Machine-learning estimates, not calculations

monoclinic HfO2 [P21/c], B on Hf's site next to W on Hf's site; surrogate hybrid DFT (HSE06) (remark: shallow levels aren't counted); trap depth Ec − Et (+1/0): 2.46 eV